# Learned estimates of DFT results

We ran ML-r2SCAN+rVV10 on a-Sb–Te–S (78 at.% Sb, 13 at.% Te and 9 at.% S) (remark: a learned potential made the glass) and found that its density ρ is 5.87 g/cm³.
When a-ZrTaOx (Zr:Ta = 94:6) is calculated with ML-r2SCAN+rVV10 (remark: a learned potential made the glass), the density ρ is 5.72 g/cm³.
We ran ML-r2SCAN+rVV10 on a-Y-B-O-N (cation ratio Y:B = 96:4, N/(N+O) = 0.45) (remark: a learned potential made the glass) and found that its density ρ is 4.97 g/cm³.
We ran ML-r2SCAN+rVV10 on a-HfSiLaOx (Hf:Si:La = 80:16:4) (remark: a learned potential made the glass) and found that its density ρ is 8.20 g/cm³.
When a-Ti–Zr–Y–N (66 at.% Ti, 10 at.% Zr, 10 at.% Y and 14 at.% N) is calculated with ML-r2SCAN (remark: a learned potential made the glass), the density ρ is 4.87 g/cm³.
We ran ML-r2SCAN+rVV10 on a-ZnSnHfGaOx (Zn:Sn:Hf:Ga = 45:28:16:11) (remark: a learned potential made the glass) and found that its density ρ is 6.68 g/cm³.
We ran ML-r2SCAN+rVV10 on amorphous silicon titanium oxide (Ti/(Si+Ti) = 0.48) (remark: a learned potential made the glass) and found that its density ρ is 2.83 g/cm³.
We ran ML-r2SCAN on Mo–Mg–Cr metallic glass (47 at.% Mo, 31 at.% Mg and 22 at.% Cr) (remark: a learned potential made the glass) and found that its density ρ is 6.25 g/cm³.
We ran ML-r2SCAN+rVV10 on a-Hf-La-Sr-O-N (cation ratio Hf:La:Sr = 62:29:9, N/(N+O) = 0.47) (remark: a learned potential made the glass) and found that its density ρ is 8.12 g/cm³.
We ran ML-r2SCAN+rVV10 on a-Ge–Te–Se (11 at.% Ge, 58 at.% Te and 31 at.% Se) (remark: a learned potential made the glass) and found that its density ρ is 5.19 g/cm³.
We ran ML-r2SCAN on Al–La metallic glass (88 at.% Al and 12 at.% La) (remark: a learned potential made the glass) and found that its density ρ is 3.96 g/cm³.
When a-TaBaTiOx (Ta:Ba:Ti = 79:18:3) is calculated with ML-r2SCAN+rVV10 (remark: a learned potential made the glass), the density ρ is 7.18 g/cm³.